Compound  Space group  Case  Functional  Remark  Result
Ga  Im3̄m, #229  dilute Mn solute  ML-r²SCAN  -  solution energy referenced to the solute's elemental chemical potential -0.34 eV
junction between NaSbO₃ and BaHf₀.₂₅Zr₀.₇₅O₃ (substrate: SrTiO₃(001))  -  -  an ML model of a dielectric-dependent hybrid + SOC  this method failed a lab check  conduction band lineup (BaZr₀.₇₅Hf₀.₂₅O₃ measured from NaSbO₃) 2.56 eV
Na₃Hf₉C₄N₈  I4/mmm, #139  N diffusion via vacancies, path: the easiest  ML-r2SCAN on a learned potential's paths  -  E_mig 2.90 eV
FeNi(001) (P4/mmm)/Li₃N(112̄0) (P6/mmm) contact  -  -  ML-r2SCAN+rVV10 with HSE06 band edges  this method failed a lab check  Schottky barrier height for electrons 0.35 eV
monolayer MoS2 on Pt(111)  -  -  ML-r2SCAN+rVV10  -  unrelaxed work of separation W_sep 1.22 J m-2
Al0.1875In0.8125N/In0.25Al0.75N on In0.125Ga0.875N(0001)  -  -  ML-HSE06 + SOC  this method failed a lab check  valence band lineup (Al₀.₁₈₇₅In₀.₈₁₂₅N measured from In₀.₂₅Al₀.₇₅N) 0.72 eV
a-SiO₂/a-HfO₂ interface with MoO_x interlayer  -  -  ML-r²SCAN  a learned potential made the glass; this method failed a lab check; the HfO2 is largely crystalline  change in threshold voltage -0.245 V
(001) SrPr₂Co₂Cu surface  C2/m, #12  -  ML-GGA-PBEsol  -  work function Φ 2.61 eV
Se₄₄Ge₃₇Si₁₉ glass  -  -  ML-r2SCAN+rVV10  a learned potential made the glass  mass density ρm 4.22 g/cc
monolayer SnSe2 on NbSe2  -  -  ML-r2SCAN+rVV10 with HSE06 band edges  this method failed a lab check  Schottky barrier height for electrons 0.61 eV
R3m InSe(0001) on I4/mmm SnF4(001), fit 2  -  -  ML-r2SCAN+rVV10 with HSE06 band edges  -  valence band lineup (InSe measured from SnF₄) 5.48 eV
Al₂O₃-HfO₂-Nb₂O₅ glass (39.6 mol% Al₂O₃ and 9.7 mol% Nb₂O₅, balance HfO₂)  -  -  ML-r2SCAN+rVV10  a learned potential made the glass  tensile modulus 145 GPa